ML-r2SCAN+rVV10 predicts that Sn(100)/litharge-structured PbO(001) (remark: this method failed a lab check) has a work of adhesion (lesser of the work of separation and twice the metal surface energy) of 0.367 J m-2.